Estimates, from a fitted model

Columns: ML-estimated band-gap energy [eV]; ML-estimated heat of formation [eV/atom]; ML-estimated high-frequency dielectric constant; ML-estimated Debye characteristic temperature [K]; ML-estimated thermal conductivity [W/(m K)]
RbInS$_{2}$O$_{6}$, 4.79 -1.69 2.79 270 1.72
ScBr3, 3.95 -1.99 3.78 170 1.70
Cd$_{0.01}$Ga$_{0.99}$P$_{0.99}$S$_{0.01}$, 2.27 -0.51 9.1 430 39.7
In$_{1.8}$Nb$_{0.2}$Se$_{3}$, 1.57 -0.64 7.2 180 0.98
Bi1.5Sb0.5Te3, 0.15 -0.15 38.1 160 1.19
BaMg2Nb2Cl4O18, 4.05 -1.32 3.06 310 1.57
Mo$_{0.15}$W$_{0.85}$S$_{2}$, 2.09 -0.91 11.4 270 83
RbVCu2S3.84Te0.16, 1.40 -0.87 5.7 240 1.17
CsCuSnSe$_{3}$, 1.16 -0.72 6.5 160 0.54
Rb$_{0.95}$K$_{0.05}$Br, 6.95 -2.02 2.32 140 1.89
GePbSe3, 1.56 -0.41 9.0 170 0.64
Ba$_{2}$AgP$_{3}$, 0.97 -0.91 10.0 270 1.74
Cd$_{0.92}$Hg$_{0.08}$Se, 1.41 -0.69 6.5 180 2.58
Hf$_{1.47}$Ti$_{0.53}$O$_{4}$ (Pbcn, orthorhombic), 3.68 -3.64 4.71 460 3.26
Yb$_{0.95}$Ga$_{0.05}$Te, 1.51 -1.73 7.7 190 1.56
Zn$_{0.29}$Mn$_{0.71}$Ga$_{2}$Se$_{4}$, 2.47 -0.79 6.5 240 2.06
Zn$_{0.2}$Ga$_{0.8}$Sb$_{0.87}$Te$_{0.13}$, 0.81 -0.25 13.5 260 6.0
BaLi$_{2}$SiS$_{4}$, 4.22 -1.64 4.40 310 1.95
BaHgGeSe3.98S0.02, 2.46 -0.94 6.3 170 0.54
Ba$_{2}$ScTaS$_{6}$, 1.41 -1.98 7.4 290 1.10
Ce$_{0.49}$Sm$_{0.51}$O$_{1.9}$, 3.21 -3.79 5.1 430 7.3
Se$_{2}$Cr, 0.60 -0.63 13.5 250 7.7
Sr$_{3}$Sb$_{2}$, 1.20 -1.14 9.0 200 1.31
BrF, 2.71 -0.58 3.67 140 1.32